* Ni5Te6 (P-3m1): ML-r2SCAN+rVV10 formation energy -0.2 eV/atom